Estimates, from a fitted model

# ML-estimated static dielectric constant ε(0)
Ba₀.₁Ca₃.₉GdB₃O₁₀ is 10.6
Ba3Nb3CrO12 is 25.1
Cs1 O2 Y1 is 15.9
N7 Tb4 is 22.2
Ga1 O3 Sc1 is 14.6
BaHf₀.₄Ti₀.₆O₃ is 80
Mn3Al3NiF17 is 5.9
Zr₀.₇₆Pr₀.₂₄O₁.₉₄₃ is 25.1
rhombohedral Ni3 O6 Se1 [R3, No. 146] is 8.9
tetragonal Mg1 Nd1 O1 Sb1 [P4/nmm, No. 129] is 21.6
TiMn3P2H6O13 is 10.0
Nb3 O12 Sr3 Y1 is 35.4
Mg1 O6 Pr2 Sn1 is 18.5
Mn1 Na2 O3 is 10.2
Mg0.88Fe0.12O [Fm-3m] is 10.5
Ga1 Nb1 Ni2 O6 is 15.5
H5 La10 O26 Si2 Y3 is 18.1
cubic Ca₃.₄Y₀.₆Bi₃ [I4̄3d, No. 220] is 20.1
Er1 Fe3 O10 Zn4 is 17.8
Ca2 Ni1 S7 Si2 is 10.9
Al3DyO10Sr4 is 11.8
As1 Cl1 O3 Sr1 is 8.7
Na₀.₉Rb₀.₁V₃H₂O₉ is 10.5
K1 Nb2 Nd1 O7 is 52
Hg2 O8 Te3 is 18.6
TiCd₀.₉₆Co₀.₀₄O₃ is 41.3
Sn₀.₇Ge₀.₃Se is 29.3
O11 Sc2 Se4 is 9.7
As1 K1 O4 Zn1 is 6.8
Ba10V6CS27 is 13.4
Cu1 Hf1 O9 Si3 is 6.9
Sm₀.₄₂Tm₀.₅₈VO₄ is 11.5